These calculated values have been blurred a little, so none is exact.

The approximate HSE06 hybrid DFT functional places the metastable trap level E$_t$ − E$_v$ (-4/-5) for a tungsten-on-hafnium substitution complexed with an oxygen self-interstitial (W$_{\mathrm{Hf}}$–O$_{\mathrm{i}}$) in ZrHfO$_4$ (Pc, an ordered alloy) (remark: W_Hf–O_i(-5) may not be converged; some electrons of W_Hf–O_i(-5) may be the host's own) at about 4.96 eV.
Approximate PBE0 predicts the metastable trap level E$_t$ − E$_v$ (-1/-2) for a sulfur-on-oxygen substitution complexed with the oxygen vacancy (S$_{\mathrm{O}}$–V$_{\mathrm{O}}$) in monoclinic HfO$_2$ (remark: a level of S_O–v_O may be missing) to be 6.0 eV.
The short answer is that the approximate r2SCAN meta-GGA metastable trap level E$_t$ − E$_v$ (+3/+2) for a fluorine-on-nitrogen substitution complexed with an oxygen-on-nitrogen substitution (F$_{\mathrm{N}}$–O$_{\mathrm{N}}$) in wurtzite GaN (P6$_3$mc) is 2.02 eV.
Applied to the oxygen vacancy complexed with hydrogen in an interstitial position (V$_{\mathrm{O}}$–H$_{\mathrm{i}}$) in zircon-type ZrSiO$_4$ (remark: the atom fills the vacancy), approximate HSE06 hybrid DFT gives the metastable trap level E$_t$ − E$_v$ (+1/0) as about 5.7 eV.
